Estimates, from a fitted model

For each compound: ML-estimated bulk modulus [GPa]; ML-estimated enthalpy of formation ΔH_f [eV/atom]; ML-estimated shear modulus [GPa]; ML-estimated thermal conductivity [W/m·K]; ML-estimated Debye temperature θ_D [kelvins]
DyTaS4, 70 -1.60 30.1 1.63 252
BaF7Mg2Na, 66 -3.82 35.8 1.98 419
As2Cd3Cs2Sb2Zn2, 29.7 -0.38 17.9 0.82 178
EuIrSn3 (space group I4mm), 76 -0.61 31.3 11.7 199
Cs2MgO2, 37.9 -1.96 15.5 1.14 211
Li2SiPO5, 90 -2.82 57 4.58 690
Nb2O6Rb, 88 -2.74 47.7 1.82 382
Cr2Ho2O12W3, 164 -2.66 83 3.29 425